crystal  space group  case  theory  remark  charge-state transition level (+/0) referenced to the VBM [eV]
Ca6HfS8  Fm-3m  S vacancy  ML-DD-RSH-CAM  further charges may be stable  3.4
Ba1 O3 Ti1  C222$_{1}$  hydrogen interstitial  ML-DD-RSH-CAM  further charges may be stable  4.1
Hg1 Mg1 Se2  P3m1  hydrogen interstitial  ML-r2SCAN+rVV10 with HSE06 band edges  further charges may be stable  1.2
Sr2GaTaO6  I4/m  F on O's site  ML-r2SCAN with HSE06 band edges  further charges may be stable  4.8
Ge2 Hf2 Ir1 Rh1  Pm  vacant iridium site  ML-r2SCAN with HSE06 band edges  further charges may be stable  1.1
Ge1 In1 Se1  R$\bar{3}$m  chlorine-for-selenium substitution  ML-HSE  further charges may be stable  0.8
Al1 O6 Y3  Ia$\bar{3}$  vacant yttrium site  ML-r2SCAN with HSE06 band edges  further charges may be stable  1.1
Cs1 Ge1 Rh1 S2 Se2  R3  chromium-for-germanium substitution  ML-r2SCAN with HSE06 band edges  further charges may be stable  0.4
S4 Sr1 Y2  Pnma  fluorine-for-sulfur substitution  ML-r2SCAN with HSE06 band edges  further charges may be stable  2.7
O4 Si1 Zn2  P$\bar{1}$  vacant zinc site  ML-HSE  further charges may be stable  0.6
Cu1 Ga1 Se3 Zn1  Cm  aluminum-for-zinc substitution  ML-DD-RSH-CAM  further charges may be stable  1.7
Ag1 In1 Se3 Zn1  Cm  hydrogen interstitial  ML-r2SCAN+rVV10 with HSE06 band edges  further charges may be stable  0.9